Properties predicted by machine learning for possibly hypothetical materials (not calculations).

Calculations on MnCo₇Ni₂Mo₂ in P3̄1m with ML-r2SCAN yield a plasma frequency ωp of 3.0 eV.
Calculations on LaNi₂RuB in P4/mmm with ML-r2SCAN yield a plasma frequency ωp of 2.6 eV.
Calculations on FePd₅Ag₂ in I4/mmm with ML-r2SCAN yield a plasma frequency ωp of 4.6 eV.
Calculations on CaTa₁₂SbRhW₂ in I4₁md with ML-r²SCAN+rVV10 yield a plasma frequency ωp of 3.4 eV.
With ML-r2SCAN, we obtain for CaGe12Si16P3 in P1 a plasma frequency ωp of 1.4 eV.
Calculations on CaLaBiO in P4/nmm with ML-r²SCAN+rVV10 yield a plasma frequency ωp of 1.3 eV.
Calculations on Sr₃DyCu₃Ir₂ in Cm with ML-r2SCAN yield a plasma frequency ωp of 2.8 eV.
Calculations on Ba₄Mn₁₂INO₂ in P3m1 with ML-r2SCAN yield a plasma frequency ωp of 1.2 eV.
Calculations on Sr₃ScZn₄ in P4/mmm with ML-r2SCAN yield a plasma frequency ωp of 4.1 eV.
Calculations on Be₄Ni₂Mo₂Rh₂W in Fm3̄m with ML-r2SCAN yield a r2SCAN plasma frequency of 3.2 eV.
Calculations on TaInCS₂ in Pnma with ML-r²SCAN, from the Fermi surface yield a mean intraband plasma frequency of 1.8 eV.
Calculations on CaVAl11 in C2/m with ML-r2SCAN yield a plasma frequency ωp of 3.8 eV.
With ML-r²SCAN+rVV10, we obtain for Ba₂IrBiN in P4/mmm a plasma frequency ωp of 4.5 eV.
With ML-r2SCAN, we obtain for NiGeP16Pd3Pt3Rh8 in I4/mmm a plasma frequency ωp of 3.3 eV.
With ML-r²SCAN+rVV10, we obtain for CuSbSe₂ (copper antimony diselenide) in Cm a plasma frequency ωp of 0.5 eV.
Calculations on Ca₂V₃InMn₄ in P4̄m2 with ML-r2SCAN yield a plasma frequency ωp of 2.4 eV.
Calculations on TiNiGe in P3m1 with ML-r2SCAN yield a r2SCAN plasma frequency of 1.3 eV.
Calculations on Y₄Mn₂CN₂ in Pc with ML-r2SCAN yield a plasma frequency ωp of 1.6 eV.
Calculations on Zn2GaAl3 in Cmcm with ML-r2SCAN yield a plasma frequency ωp of 8.7 eV.
With ML-r2SCAN, we obtain for Mg₆AgCu₅ in Cmmm a plasma frequency ωp of 7.9 eV.
Calculations on Ta₂Ti₄Al₅C₃ in Cm with ML-r2SCAN yield a plasma frequency ωp of 3.1 eV.
Calculations on Y₃Rh₂IrCo₃ in P6̄2m with ML-r2SCAN yield a plasma frequency ωp of 2.5 eV.
With ML-r2SCAN, we obtain for Ca3Zn2In3FeNi in P-3m1 a plasma frequency ωp of 2.7 eV.
With ML-r2SCAN, we obtain for ZrSc₃Mn₂P₅ in C2/c a plasma frequency ωp of 2.0 eV.